Values estimated by a neural network for possibly hypothetical materials (not first-principles results).

We ran ML-r²SCAN on P0.85Nb0.12Y0.03 glass (remark: a learned potential made the glass; the modulus is about 15% above a fully relaxed glass's) and found that its elastic modulus is 68 GPa.